Approximate values: calculated results with some random noise added.

Within the approximate HSE06 approximation, the pair binding energy (energy cost of separating the pair) for neutral pair from neutral constituents for a pair made of S at the O position and S at the O position in wurtzite zinc monoxide takes the value -0.45 eV.
Density functional theory with approximate r²SCAN (VASP, relaxed, cutoff ev: 450, datasets: semicore) puts the shift in the Schottky barrier for electrons for the B_Ge defect with 2 Ti, 2 Ge and 2 Si neighbours in amorphous Ti₀.₅₀(Si,Ge)0.50 at its contact with the Si₀.₅Ge₀.₅ substrate (site 5, wide sample 9) at 0.16 eV.
Note that the approximate r²SCAN E(Ga site, bulk Al₀.₅Ga₀.₅As) − E(main interface site) for zinc substituted for aluminum or gallium at the interface between Al₀.₅Ga₀.₅As and the GaAs(001) substrate (impurity sheet density 1.56×10¹⁴ cm⁻²) is about 0.14 eV.
Evaluating the conduction band discontinuity ΔEc (positive if higher in SnO) for SnO on BiBrTe with approximate r²SCAN+rVV10 with HSE06 band edges gives about 2.29 eV.
Based on approximate r²SCAN (VASP, relaxed), the dopant segregation energy referenced to the bulk for the B-doped a-Ti₀.₅₀Si₀.₅₀/Si contact (sample 6, dopant on Si site 3 in plane 4, with 4 Si neighbors) is estimated at -0.54 eV.
The value we adopt for the approximate r²SCAN+rVV10 with HSE06 band edges valence band discontinuity ΔEv (positive if higher in PtSSe) of a PdSe₂/PtSSe van der Waals heterostructure (remark: this method failed a lab check: barrier for holes) is 0.03 eV.
For Bi on Si's site next to C on Si's site in diamond cubic Si (Fd-3m), the pair binding energy (energy cost of separating the pair) for neutral pair from neutral constituents at the approximate HSE06 level of theory is about 0.48 eV.
